formula; symmetry; method; remark; result
BaAlInIrAu4; R-3m, #166; ML-r²SCAN; -; formation energy from the elements -0.44 eV atom⁻¹
Co7Ni2(01-13) slab; P-3m1, #164; ML-r²SCAN; -; surface energy σ 2.40 J m-2
Ti2RuPt2; I4/mmm, #139; ML-r²SCAN; -; bulk modulus K 224 GPa
CuPd(110) on Y2O3(110) (bixbyite type); -; ML-r2SCAN+rVV10 with HSE06 band edges; -; Ec − EF at the interface 2.82 eV
AgTiP2; R-3m, #166; ML-r²SCAN; -; ωp 4.10 eV
germanium-antimony-sulfur glass (8 at.% Ge, 28 at.% Sb and 64 at.% S); -; ML-r2SCAN+rVV10; a learned potential made the glass; density 3.62 g cm⁻³
Sc3InO6(4-1-32) slab; R3, #146; ML-r2SCAN+rVV10; -; surface energy σ 1.77 J m-2
GdYSnGe2; P4/mbm, #127; ML-r²SCAN; -; shear modulus 31.5 GPa